Surrogate-model predictions

estimated r2SCAN+rVV10 predicts that cubic LaRh2(110) on top of cubic ZrB12(100) has a separation work of 3.6 J m⁻². estimated r2SCAN+rVV10 gives ferroelectric orthorhombic ZrO2(210) on top of orthorhombic SrCO3(001) a separation work of 1.4 J m⁻². estimated r2SCAN+rVV10 gives α-W(110) on top of cubic BaO(100) (remark: this method failed a lab check: work of separation) a separation work of 1.2 J m⁻². estimated r2SCAN+rVV10 predicts that I4/mcm Ta2Ni(110) on C2/c Pd5B2(201) has a separation work of 4.7 J m⁻².